* Pb3Sc on amorphous HfO2: ML-DFT (r2SCAN) (remark: a learned potential made the glass; this method failed a lab check) effective work function of the metal on the dielectric 3.6 eV
* tetragonal CsInTe₂ in I4/mcm: ML-DFT (r2SCAN) elastic shear modulus 10 GPa
* Gd3Au3Sb4 in I-43d: ML-r2SCAN+rVV10 elastic shear modulus 45 GPa
* tetragonal ordered Ba₀.₂₅Sr₀.₇₅TiO₃ in P4/mmm: ML-hybrid DFT (HSE06) ε∞ 5.2